Machine-learning estimates, not calculations

| crystal | method | remark | ideal work of separation [J/m²] |
|---|---|---|---|
| Hf2Si(001) (I4/mcm)/LaMg(100) (Pm-3m) junction | ML-predicted r²SCAN+rVV10 | - | 2.46 |
| Al(100) (Fm-3m)/Hf(0001) (P63/mmc) junction | ML-predicted r²SCAN+rVV10 | - | 3.69 |
| Hf5Si3(10-10) (P63/mcm)/Si3Ge(110) (P-4m2) [diamond structure (100)] junction | ML-predicted r²SCAN+rVV10 | this method failed a lab check: work of separation | 3.33 |
| HfO2(001) (P42/nmc)/KNiF3(100) (Pm-3m) junction | ML-predicted r²SCAN+rVV10 | - | 1.04 |
| Cu(100) (Fm-3m)/CaO(100) (Fm-3m) junction | ML-predicted r²SCAN+rVV10 | this method failed a lab check: work of separation | 0.82 |
| Pm-3m ScRh3(110) on P4132 Mo3Al2C(110) | ML-predicted r²SCAN+rVV10 | - | 4.99 |
| ScB2(10-11) (P6/mmm)/Pd13Te3(111) (Fd-3m) junction | ML-predicted r²SCAN+rVV10 | - | 3.58 |
| Bi4Ge3O12(110) (I-43d)/CeO2(110) (Fm-3m) junction | ML-predicted r²SCAN+rVV10 | - | 1.29 |
| NdPt2(110) (Fd-3m)/TiW(110) (Fd-3m) [bcc (110)] junction | ML-predicted r²SCAN+rVV10 | - | 4.01 |
| HoMg(100) (Pm-3m)/Ta2B(101) (I4/mcm) junction | ML-predicted r²SCAN+rVV10 | - | 3.35 |
| Ta3AlC2(0001) (P63/mmc)/Ir(111) (Fm-3m) junction | ML-predicted r²SCAN+rVV10 | - | 6.44 |
| LaRu2(100) (Fd-3m)/SrPd2(110) (Fd-3m) junction | ML-predicted r²SCAN+rVV10 | - | 2.68 |